Machine-learning estimates, not calculations

At the ML-estimated r2SCAN+rVV10 level, monoclinic vanadium pentoxide (001) deposited on trigonal actinium oxide (01-11) shows an ideal work of separation (W_sep) of 1.6 J/m^2.
According to ML-estimated r2SCAN+rVV10, P63/mmc Co(10-11) on Fmmm Cs2P3(001) (remark: this method failed a lab check: work of separation) has an ideal work of separation (W_sep) of 0.4 J/m^2.
According to ML-estimated r2SCAN+rVV10, orthorhombic hafnium disilicide (021) deposited on orthorhombic SrNbO3(100) has an ideal work of separation (W_sep) of 2.1 J/m^2.
According to ML-estimated r2SCAN+rVV10, P63/mmc Er(0001) on Pmmn CuTe(001) has an ideal work of separation (W_sep) of 2.2 J/m^2.
According to ML-estimated r2SCAN+rVV10, orthorhombic Sr2SnS4(010) deposited on orthorhombic thorium disulfide (011) has an ideal work of separation (W_sep) of 0.9 J/m^2.
At the ML-estimated r2SCAN+rVV10 level, cubic platinum(111) deposited on tetragonal dizirconium silicide (101) shows an ideal work of separation (W_sep) of 5.3 J/m^2.
According to ML-estimated r2SCAN+rVV10, cubic aluminum(111) deposited on cubic zirconia(111) (remark: this method failed a lab check: work of separation) has an ideal work of separation (W_sep) of 1 J/m^2.
According to ML-estimated r2SCAN+rVV10, cubic Nb3Te(110) deposited on hexagonal zinc(0001) has an ideal work of separation (W_sep) of 3.7 J/m^2.
At the ML-estimated r2SCAN+rVV10 level, cubic Pd3Sn(111) deposited on tetragonal pentatantalum trisilicide (101) shows an ideal work of separation (W_sep) of 3.5 J/m^2.
According to ML-estimated r2SCAN+rVV10, P63/mmc Os(0001) on F-43m ZnS(110) (remark: this method failed a lab check: work of separation) has an ideal work of separation (W_sep) of 1.7 J/m^2.
According to ML-estimated r2SCAN+rVV10, P213 PtAl(111) on P63/mmc MoSe2(0001) (remark: this method failed a lab check: work of separation) has an ideal work of separation (W_sep) of 1 J/m^2.
According to ML-estimated r2SCAN+rVV10, cubic NiMnSb(100) deposited on monoclinic Gd3BiO3(100) (remark: this method failed a lab check: work of separation) has an ideal work of separation (W_sep) of 1.8 J/m^2.
According to ML-estimated r2SCAN+rVV10, cubic iron(II,III) oxide (100) deposited on tetragonal thorium oxyselenide (001) (remark: this method failed a lab check: work of separation) has an ideal work of separation (W_sep) of 1 J/m^2.
According to ML-estimated r2SCAN+rVV10, cubic hafnium oxide (111) deposited on tetragonal thorium silicate (100) has an ideal work of separation (W_sep) of 1.9 J/m^2.
According to ML-estimated r2SCAN+rVV10, hexagonal tungsten diboride (10-12) deposited on hexagonal tantalum disulfide (0001) has an ideal work of separation (W_sep) of 1.5 J/m^2.
At the ML-estimated r2SCAN+rVV10 level, tetragonal Ca4P2O(101) deposited on cubic barium fluoride (111) shows an ideal work of separation (W_sep) of 0.8 J/m^2.
At the ML-estimated r2SCAN+rVV10 level, the zinc tungstate (010)/palladium(001) interface (remark: this method failed a lab check: a work of adhesion's change between two substrates) shows a separation work of 1 J/m^2.
At the ML-estimated r2SCAN+rVV10 level, cubic NdPt2(110) deposited on tetragonal copper aluminum disulfide (110) (remark: this method failed a lab check: work of separation) shows an ideal work of separation (W_sep) of 1.8 J/m^2.
At the ML-estimated r2SCAN+rVV10 level, Fm-3m VN(100) on P-4m2 InGaSb2(100) [zincblende (110)] (remark: this method failed a lab check: work of separation) shows an ideal work of separation (W_sep) of 0.7 J/m^2.
According to ML-estimated r2SCAN+rVV10, orthorhombic Ag3Sn(001) deposited on orthorhombic AlO2H(100) (remark: this method failed a lab check: work of separation) has an ideal work of separation (W_sep) of 0.3 J/m^2.
According to ML-estimated r2SCAN+rVV10, Cmmm CdUO4(010) on I41/a ZrGeO4(001) has an ideal work of separation (W_sep) of 0.9 J/m^2.
According to ML-estimated r2SCAN+rVV10, orthorhombic cobalt digermanide (110) deposited on orthorhombic Sr3Sn2O7(100) (remark: this method failed a lab check: work of separation) has an ideal work of separation (W_sep) of 1.4 J/m^2.
According to ML-estimated r2SCAN+rVV10, tetragonal Hf3Te2(001) deposited on cubic rhodium(111) has an ideal work of separation (W_sep) of 1.5 J/m^2.
According to ML-estimated r2SCAN+rVV10, trigonal discandium carbide (01-11) deposited on hexagonal pentatitanium trisilicide (0001) has an ideal work of separation (W_sep) of 2.7 J/m^2.